ML-r²SCAN gives the (100) surface of Ba₂IrN (barium iridium nitride) [I-42d] a surface energy per unit area of 0.51 J/m^2. ML-r2SCAN+rVV10 gives AgKO₈F₂ [P-1] an incompressibility of 17.7 GPa. ML-r2SCAN+rVV10 predicts that CaMg₂Bi₉O₂₁ (calcium magnesium bismuth oxide) [P1] has a plasma frequency of 0.96 eV. ML-r2SCAN+rVV10 predicts that a film of Pt(111) on MoSi-ended Mo₃Si(001) (remark: this method failed a lab check) has a work of separation (WoS) of 4.65 J/m^2. ML-r2SCAN+rVV10 predicts that the K(OH)₂·H₂O(010) surface [Pmc2₁] (from the bulk band edges) has an ionisation energy of 5.25 eV. ML-r²SCAN predicts that DyHf2B6 [Immm] has an incompressibility of 221 GPa. ML-r2SCAN+rVV10 gives Si₁₇.₇La₁₃.₅Mg₄.₆K₂.₇O₆₁.₅ glass (remark: a learned potential made the glass) a Young modulus of 74 GPa. ML-r2SCAN+rVV10 predicts that P63/mmc Sr(0001) on R-3 ZnSnF6(01-12) (remark: this method failed a lab check) has a work of interfacial separation of 4.23 J/m^2. ML-r²SCAN predicts that the (131) surface of Y₅Ta₃N₁₀ (yttrium tantalum nitride) [C2/m] has a surface energy per unit area of 1.18 J/m^2. ML-r2SCAN+rVV10 gives the SnBaGePN₅(010) surface [P2₁2₁2₁] an ionisation energy of 4.40 eV. ML-r2SCAN+rVV10 gives a film of Mo(110) on WSi₂(110) (remark: this method failed a lab check) a work of separation (WoS) of 5.01 J/m^2. ML-RPBE gives the (110) surface of Ac-Ir-Al compound AcIrAl [P2₁3] a DFT-RPBE CO adsorption energy of -1.59 eV.